Ca3NiO4 (space group R-3c) | ML-r2SCAN+U shifted to the HSE06 gap | direct absorption onset at α = 10 μm⁻¹ 5.1 eV
Mg2IrSc (space group P4/mmm) | ML-r2SCAN | bulk modulus B 73 GPa